Q: What does ML-r2SCAN+SOC give for triclinic Si$_{11}$H$_{12}$N$_{2}$OTe (space group No. 2)?
A: The VB spin splitting is 0.00 meV.